MoZrC₂ in R3m; ML-DFT (r2SCAN) (remark: without LO-TO splitting); highest-frequency Γ mode without LO–TO splitting: 730 cm^-1
amorphous S83Sc12Ti5 oxide; ML-DFT (r2SCAN) (remark: a learned potential made the glass); energy of formation: -2.20 eV/atom
Sn3GeS8 in P-3m1, Ge vacancy, in the growth that favours it most; ML-r²SCAN with HSE06 band edges (remark: further charges may be stable); defect formation enthalpy with the Fermi energy at midgap: 1.96 eV
TiNi₂Ga/GaN (10-10); ML-r²SCAN with HSE06 band edges (remark: this method failed a lab check); n-type barrier height: 0.74 eV
Nb₄Sc₅S in I4/mmm; ML-DFT (r2SCAN); formation energy per atom: -0.32 eV/atom
VPd₃/In₂AsP (001); ML-r²SCAN with HSE06 band edges (remark: this method failed a lab check); n-type barrier height: 0.04 eV
Ta₂₀Si₁₃ in C2/c, Si–Ta antisite pair, charge: 0; ML-DFT (r2SCAN); swap energy ΔE_swap for two nearby atoms: 3.08 eV
V₁₂NiSr₃O₃₂ in Pbcn; ML-r²SCAN+U; K0: 69 GPa